Estimated by a model fitted to DFT

A complex of C at a site normally held by O and a single Be atom replacing Hf at nearest-neighbour separation in HfZrO4 (space group Pc) (an ordered alloy) was studied in ML-estimated HSE06 (remark: shallow levels aren't counted), where its energy of the 0/-4 transition above the valence band top equals 3.85 eV.